Estimates, from a fitted model

Columns: ML-estimated static dielectric constant; ML-estimated enthalpy of formation ΔH_f [eV per atom]; ML-estimated Hill shear modulus [GPa]; ML-estimated temperature of fusion [K]; ML-estimated volume per atom [Å³]
Zr$_{6}$Li$_{2}$O$_{13}$: 19.6 -3.57 71 2200 12.15
SrHf0.67Ti0.33O3: 51 -3.60 101 2600 13.04
RhCuScO$_{4}$: 13.8 -1.97 53 1700 10.96
KH2ClO5: 5.6 -0.81 9.2 470 12.57
BaIr0.6Te0.4O3: 20.1 -2.00 35.0 1500 15.23
Nb$_{0.3}$Sb$_{0.7}$AgO$_{3}$: 30.5 -1.46 58 1400 12.84
WMn$_{8}$Ta$_{4}$O$_{21}$: 21.4 -2.51 61 1800 11.71
BaAlInO4: 12.0 -2.81 40.8 1900 15.35